Estimates only: a machine-learned model predicted what each named method would give, and no value below is a calculation or measurement. Some random noise has been added.

Note on the Mo(110)-on-β-gallia-structured Ga2O3(100) interface carrying Cl at a coverage of 0.50 ML (remark: not checked against measurements): relaxed interfacial work of separation with surrogate r2SCAN is 0.18 J/m^2.
Property: binding energy of the added interstitial; system: one B atom in an interstitial position added to the dopant-decorated vacancy P3V in diamond-cubic Ge (Fd-3m, no. 227) (remark: all defects neutral); surrogate HSE06 value: about 3.78 eV.
For the complex binding energy (positive means attraction) for neutral defects of the (Be_Si–S_Ge) defect complex in zinc-blende SiGe (F-43m, ordered alloy structure), surrogate HSE06 yields 2.51 eV.
[surrogate r2SCAN+rVV10] The work of separation for the interface between Ir(111) and tetragonal zirconia-structured ZrO2(101) containing 6.6 atoms of N per square nanometre (remark: this method failed a lab check: a work of adhesion's change between two substrates) is about 1.10 J/m^2.
Based on surrogate HSE06, the E_bind (neutral defects, positive if bound) for a sodium interstitial adjacent to hafnium at a substitutional site (Na_{i}–Hf_{Si}) in silicon (Si) is estimated at 1.22 eV.
Note that the surrogate r2SCAN bulk-to-interface transfer energy (dopant energy at the best interface site minus that in the semiconductor) for the YGe/Si(110) heterointerface hosting the Li interstitial (remark: an idealized interface) is about -0.57 eV.
Turning to the Sc-Sb pair (Sc<sub>i</sub>–Sb<sub>O</sub>) in wurtzite zinc monoxide (P6<sub>3</sub>mc, #186), the surrogate HSE06 binding energy E<sub>b</sub> for neutral pair from neutral constituents (positive means attraction) amounts to 2.2 eV.
Here the cumulative binding energy for a single Ga3CV defect in Si (remark: all defects neutral) is given by surrogate HSE06 as about 4.59 eV.
[surrogate HSE06] The interstitial trapping energy (energy before capture minus energy after, neutral charge states throughout) for the Cr_i defect bound to the vacancy-dopant cluster SiV in Ge (germanium) is 4.11 eV.
For a system consisting of Li at an interstitial site held at a vacancy decorated with four Ga on adjacent substitutional sites in diamond-cubic germanium (#227) (remark: all defects neutral), the surrogate HSE06 interstitial-to-cluster binding energy is about 1.6 eV.
